Machine-learning estimates, not calculations

{"compound": "CrO₂ (101) covered by MgPd (100)", "method": "ML-predicted r²SCAN+rVV10", "ideal work of separation [J/m^2]": 3.02}
{"compound": "TeO₂ (100) covered by TlI (010)", "method": "ML-predicted r²SCAN+rVV10", "ideal work of separation [J/m^2]": 0.35}
{"compound": "Rb₂PtC₂ (10-10) covered by HfSe₃ (101)", "method": "ML-predicted r²SCAN+rVV10", "ideal work of separation [J/m^2]": 0.37}
{"compound": "P6/mmm HfB2(11-20) on R-3m RbLuSe2(11-20)", "method": "ML-predicted r²SCAN+rVV10", "remark": "this method failed a lab check: work of separation", "ideal work of separation [J/m^2]": 1.22}
{"compound": "Fddd Sc2Se3(001) on Fm-3m Na2O(110)", "method": "ML-predicted r²SCAN+rVV10", "ideal work of separation [J/m^2]": 1.64}
{"compound": "Zr₃GeO₈ (001) covered by Ni₃Si (110)", "method": "ML-predicted r²SCAN+rVV10", "remark": "this method failed a lab check: work of separation", "ideal work of separation [J/m^2]": 2.04}
{"compound": "P63/mmc Tc(10-10) on P-3m1 MgCl2(0001)", "method": "ML-predicted r²SCAN+rVV10", "remark": "this method failed a lab check: work of separation", "ideal work of separation [J/m^2]": 0.33}
{"compound": "Ti₅Se₄ (110) covered by PtCoO₂ (01-12)", "method": "ML-predicted r²SCAN+rVV10", "ideal work of separation [J/m^2]": 1.77}
{"compound": "Ir₄Si₅ (001) covered by MoGe₂ (001)", "method": "ML-predicted r²SCAN+rVV10", "ideal work of separation [J/m^2]": 4.03}
{"compound": "GaAs (110) covered by MgPd (111)", "method": "ML-predicted r²SCAN+rVV10", "remark": "this method failed a lab check: work of separation", "ideal work of separation [J/m^2]": 1.62}
{"compound": "SrPd₂ (111) covered by NbP (001)", "method": "ML-predicted r²SCAN+rVV10", "ideal work of separation [J/m^2]": 2.34}
{"compound": "Se (10-10) covered by CaNb₂O₆ (100)", "method": "ML-predicted r²SCAN+rVV10", "ideal work of separation [J/m^2]": 0.63}